# Properties predicted by machine learning for possibly hypothetical materials (not calculations)

Ru2Si/ZnO(000-1) Schottky contact; ML-r²SCAN; areal energy density of the interface: 0.82 J/m2
orthorhombic Ba2Mg3Hg12Se18(210) slab (Pcca, no. 54); ML-r2SCAN+rVV10; surface energy σ: 0.43 J/m2
tetragonal Mg5OSe4 (I-4m2, no. 119); ML-r²SCAN; direction-averaged phonon thermal conductivity of the isotopically pure crystal at 300 K from the Boltzmann transport equation with r2SCAN: 8.6 W/(m·K)
NaBiO2 (C2/c), neutral O vacancy, O-rich; ML-r²SCAN; E_form: 3.37 eV